Slide 4: Sr2NdLuSe5 (Cmc21, no. 36) at a glance
ML-estimated band gap: 2.07 electronvolts
Slide 4: Na2PdN0.5C1.5 (P-3m1, no. 164) at a glance
ML-estimated band gap: 1.89 electronvolts
Slide 4: Fe0.33V0.8Ti0.2Se2 at a glance
ML-estimated band gap: 0.08 electronvolts
Slide 4: V2Sr0.26Zn2.74O8 at a glance
ML-estimated band gap: 2.81 electronvolts